At the ML-r2SCAN with HSE06's shift level, glassy Ge27Sb48Se25 (remark: a learned potential made the glass; this method failed a lab check) shows a predicted Tauc gap of 0.27 eV. According to ML-r2SCAN with HSE06 band edges, substitutional Mg on the Ga site (MgGa) in rhombohedral GaScO3 in R-3 (remark: further charges may be stable) has a trap level Et − Ev (0/−) of 0.86 eV. According to ML-r2SCAN+rVV10, orthorhombic Zn4SiSnSe8 in Pnma (remark: without LO-TO splitting) has a maximum zone-center phonon frequency (no LO-TO splitting) of 432 cm⁻¹. According to ML-r2SCANh, tetragonal Y6Ge5Te12S4 in P43212 has a static dielectric constant κ of 19.3. According to ML-r2SCAN+rVV10 with HSE06 band edges, a Pt3Ge2(100) contact to KPrTe2(10-14) (remark: this method failed a lab check; 4f levels left out) has a Schottky barrier height for electrons of 0.79 eV. According to ML-r2SCAN+U+rVV10, orthorhombic MoBr4 in Cmcm has a CBM effective mass of 2.8 mₑ. According to ML-r2SCAN+rVV10, amorphous Al36Si36Mg22Ti6 oxide (remark: a learned potential made the glass) has a formation energy E_f of -3.07 eV per atom. At the ML-HSE06 + spin-orbit coupling level, In0.0625Ga0.9375Sb/AlAs on GaSb(001) (remark: this method failed a lab check) shows a conduction band offset ΔEc (positive if lower in In0.0625Ga0.9375Sb) of -0.12 eV. According to ML-r2SCAN+rVV10 with HSE06 band edges, monolayer MoTe2 on Ni(110) (remark: this method failed a lab check) has a Schottky barrier height for electrons of 0.68 eV. At the ML-r2SCAN+rVV10 with HSE06 band edges level, R-3c Al2O3(0001) on F-43m SiGe(110), fit 2 shows a valence band offset ΔEv (positive if lower in SiGe) of -3.69 eV. According to ML-DFT (r2SCAN), monoclinic Sr2O2Sn3 in C2/m has a bulk elastic modulus of 44.5 GPa. At the ML-DFT (r2SCAN) level, rhombohedral Cu4Sr2NSi in R-3 shows a bulk elastic modulus of 73 GPa. According to ML-DFT (PBEsol), cubic ZnNi7 in Fm-3m has a formation energy of -0.05 eV per atom. According to ML-DFT (r2SCAN), F in Cu at 700 K has a Gibbs energy of GB segregation of -0.92 eV. At the ML-r2SCAN+rVV10 level, the antimony trioxide (100)–lead(001) interface (remark: this method failed a lab check) shows a reversible work per unit area to separate the interface into two free surfaces of 0.19 J m⁻². According to ML-DFT (r2SCAN), the Rh2Sn/4H-SiC(0001) interface has a γ_int of 0.76 J m⁻². At the ML-r2SCAN with hybrid band edges level, the a-Sc0.8Sn0.2O1.6/indium phosphide interface (remark: a learned potential made the glass; this method failed a lab check) shows a conduction-band offset ΔEc (barrier for electrons) of 1.88 eV. At the ML-r2SCAN+rVV10 level, a neutral vacancy on the Al sublattice (VAl) in tetragonal AlCd2AgSe4 in I-4 (Al-rich) shows a formation energy of 4.88 eV. According to ML-DFT (r2SCAN), orthorhombic Cs4SiI3 in Pnma has a hole effective mass mh* of 6.7 mₑ. According to ML-DFT (r2SCAN), a-HfSiO4 with a largely disordered AlHf overlayer (remark: a learned potential made the glass) has a work of separation W_sep without relaxation of 2.42 J m⁻². At the ML-hybrid DFT (HSE06) level, monoclinic Sb6Se4S2O3 in C2/m shows a high-frequency dielectric constant ε∞ of 10.4. At the ML-DFT (r2SCAN) level, orthorhombic Y2BeO4 in Pnma shows an ε∞ (r2SCAN) of 3.54. According to ML-r2SCAN+rVV10 with HSE06 band edges, an InGaAs2(100) [zincblende (110)]/thulium oxysulfide (01-11) stack (remark: 4f levels left out) has a valence band offset ΔEv (positive if lower in Tm2O2S) of 1.78 eV. At the ML-HSE06 + spin-orbit coupling level, In0.375Ga0.625As/gallium arsenide grown on InP(110) (remark: this method failed a lab check) shows a valence band offset ΔEv (positive if lower in GaAs) of -0.09 eV. According to ML-DFT (r2SCAN), amorphous Si49Sn42In4Zn5 oxide (remark: a learned potential made the glass) has a static dielectric constant ε0 of 8.3. At the ML-DFT (r2SCAN) level, the (001) surface of ZrAu2Zn2 in Cmcm shows an E_ads of COOH (r2SCAN) of -1.22 eV. According to ML-r2SCAN on a learned potential's paths, Sr diffusing interstitially in rhombohedral SrAl2O7B2 in R-3c (ion charge: 2, path: the easiest) has an E_mig of 1.22 eV. According to ML-DFT (r2SCAN), the trigonal GaScTeO6(0001) surface in P312 has a γ_surf of 1.23 J m⁻². According to ML-DFT (r2SCAN), a neutral Sr vacancy in SrMgGeO4 in Pnma (Sr-rich) has a formation energy of 10.94 eV. At the ML-DFT (r2SCAN) level, a dilute Rh dopant in hexagonal Ti in P63/mmc shows an enthalpy of solution from the pure element of -0.89 eV. According to ML-r2SCAN+rVV10 with HSE06 band edges, monolayer BiOI on Ti(0001) (remark: this method failed a lab check) has a Schottky barrier height for electrons of -0.64 eV. According to ML-DFT (r2SCAN), a dilute Sb dopant in cubic V in I-43m has an enthalpy of solution from the pure element of -0.96 eV.